None of the values below was calculated or measured; each is a machine-learned estimate of what the named method would yield. Some random noise has been added.

ML-HSE06 pair binding energy (energy of the isolated neutral defects minus that of the neutral pair) for the nearest-neighbour configuration of an extra Zr atom between lattice sites and the C_Si substitutional defect in silicon: about 0.2 eV.
If ML-r2SCAN is used for the vanadium interstitial in the interfacial region of ZrSi/Ge(110) (remark: an idealized interface), the resulting segregation energy per dopant atom is -3.0 eV.
Note that the ML-r2SCAN+rVV10 relaxed separation work (lower of the values for leaving the impurity on the film or on the substrate) for the Nb(110)/NaCl(110) (rock salt structure) boundary decorated with 13.7 atoms of F per square nanometre (remark: this method failed a lab check: a work of adhesion's change between two substrates) is 0.7 J/m².
Estimated pair binding strength (energy by which the neutral pair lies below its separate neutral constituents) for Cu substituting for Sc and the Ti interstitial side by side in bixbyite Sc2O3 (ML-HSE06): about 6.4 eV.
What does ML-r2SCAN+rVV10 give for the separation energy per unit area (after relaxation, impurity kept on the side that minimizes the energy) of Pb(001) in contact with WSi2(110) (molybdenum disilicide structure) across an interface containing Zr at a dose of 2.1e14 cm^-2 (remark: this method has passed no lab check, and failed one on pairs that react)? 1.83 J/m2.
